Predictions of a model fitted to DFT for known or invented materials (not first-principles results):

crystal; symmetry; system; theory; remark; VBM depth below vacuum [eV]
Mg4Te3S; #115; (1 0 2) surface plane, from the bulk band edges; ML-hybrid DFT (HSE06); -; 6.3
iron orthotantalate (FeTaO4); #36; (3 1 0) surface plane, from the bulk band edges; ML-DFT (r2SCAN); -; 7.5
barium hexafluoroantimonate (BaSb2F12); #2; (0 1 0) surface plane, from the bulk band edges; ML-r2SCAN+rVV10; -; 10.7
double perovskite strontium copper tellurate; -; (0 0 1) surface plane, from the bulk band edges; ML-hybrid DFT (HSE06); -; 4.6
CsErGeS4; #19; (0 1 0) surface plane, from the bulk band edges; ML-hybrid DFT (HSE06); 4f levels left out; 6.6
HfTi2N4; #62; (0 0 1) surface plane, from the bulk band edges; ML-DFT (r2SCAN); -; 5.5
Mg2PN3; #36; (1 1 0) surface plane, from the bulk band edges; ML-DFT (r2SCAN); -; 5.4
BaRaCuP2O8; #5; (1 0 1) surface plane, from the bulk band edges; ML-DFT (r2SCAN); -; 5.8
CHN5O2; P21; (010) surface, from the bulk band edges; ML-DFT (r2SCAN); -; 7.6
CdZnTe2; #122; (1 0 1) surface plane, from the bulk band edges; ML-r2SCAN+rVV10; -; 5.6
SrNi2(PO4)2; #2; (0 0 1) surface plane, from the bulk band edges; ML-hybrid DFT (HSE06); -; 6.4
Au2HfF6; C2/m; (001) surface, from the bulk band edges; ML-r2SCAN+rVV10; -; 6.5
GaTaO4; Pnc2; (013) surface, from the bulk band edges; ML-hybrid DFT (HSE06); -; 9.0
lanthanum yttriate (LaYO3); #62; (0 0 1) surface plane, from the bulk band edges; ML-hybrid DFT (HSE06); -; 6.0
Rb8H4Pt2S5; #5; (3 1 -1) surface plane, from the bulk band edges; ML-r2SCAN+rVV10; -; 3.1
LiBaAlTe3; #63; (0 1 0) surface plane, from the bulk band edges; ML-hybrid DFT (HSE06); -; 4.3
CaLaMo2O8; #82; (1 1 0) surface plane, from the bulk band edges; ML-r2SCAN+U; -; 4.8
MgGeC2; #33; (0 1 0) surface plane, from the bulk band edges; ML-hybrid DFT (HSE06); -; 5.0
Na3LaTi2Nb2O12; #5; (0 0 1) surface plane, from the bulk band edges; ML-DFT (r2SCAN); -; 5.4
KMnVCl6; P312; (11-24) surface, from the bulk band edges; ML-r2SCAN+U+rVV10; -; 6.3
AgHgGaS3; Cm; (001) surface, from the bulk band edges; ML-DFT (r2SCAN); -; 5.3
Cs2In2As3; C2/m; (201) surface, from the bulk band edges; ML-DFT (r2SCAN); -; 2.8
SrGa2Br8; C2/m; (100) surface, from the bulk band edges; ML-r2SCAN+rVV10; -; 7.5
InGaBr3; P21/c; (100) surface, from the bulk band edges; ML-r2SCAN+rVV10; -; 6.2
C13H12ClNO; #4; (0 0 1) surface plane, from the bulk band edges; ML-r2SCAN+rVV10; -; 5.6
Y4SeS5; #12; (1 1 -3) surface plane, from the bulk band edges; ML-hybrid DFT (HSE06); -; 6.1
nickel(II) dichromate (NiCr2O7); #14; (0 0 1) surface plane, from the bulk band edges; ML-r2SCAN+U; -; 8.6
ZnGaIO6; #102; (1 1 0) surface plane, from the bulk band edges; ML-hybrid DFT (HSE06); -; 9.3
Pb2ZnMoO6; Imm2; (100) surface, from the bulk band edges; ML-r2SCAN+U; -; 6.5
Mg2Co3O8; #12; (0 0 1) surface plane, from the bulk band edges; ML-hybrid DFT (HSE06); -; 7.8
Ba3NiMg2O9; #194; (10-10) surface plane, from the bulk band edges; ML-hybrid DFT (HSE06); -; 4.6
BaSrHfSe4; #11; (0 1 0) surface plane, from the bulk band edges; ML-hybrid DFT (HSE06); -; 6.3